# Values estimated by a neural network for known or invented materials

Crystal	Space group	Theory	Remark	Highest optical phonon frequency at Γ [1/cm]
Be4SbPO	P21	ML-r2SCAN+rVV10	without LO-TO splitting	764
KRhIO6	P312	ML-r2SCAN	without LO-TO splitting	692